These calculated values have been blurred a little, so none is exact

Interstitial H next to interstitial H in theta-Al2O3 in C2/m was studied in approximate HSE06, where its E(+2/0) - E_VBM equals 3.29 eV.
Si(Hf) in m-HfO₂ was studied in approximate HSE06, where its E(0/-1) - E_VBM equals 4.88 eV.
Within approximate HSE06, Ca(Ga)-Fe(Ga) in wurtzite GaN in P6₃mc is found to have an E(0/-1) - E_VBM of 0.75 eV.
Within approximate HSE06, N(O)-V(Ga) in monoclinic Ga₂O₃ (remark: N_O–v_Ga(-4) may not be converged; N_O–v_Ga can rearrange into a lower defect) is found to have an E(-3/-4) - E_VBM of 4.16 eV.
Within approximate HSE06, Si(Ga)-V(As) in CuAu-type InGaAs₂ (an ordered alloy) is found to have an E(+1/0) - E_VBM of 0.11 eV.
Al(Si)-N(O) in quartz (SiO₂) in P3₂21 was studied in approximate HSE06, where its E(+1/0) - E_VBM equals 1.76 eV.
Within approximate HSE06, a vanadium dopant on a silicon site paired with the fluorine interstitial in 4H-SiC is found to have an E(+2/+1) - E_VBM of 1.04 eV.
Within approximate HSE06, Cl on O's site next to interstitial F in monoclinic ZrO2 in P21/c is found to have an E(+2/0) - E_VBM of 1.39 eV.